Estimates, from a fitted model

The room-temperature ML-estimated heat of formation for Ca2C is approximately -0.21 eV/atom.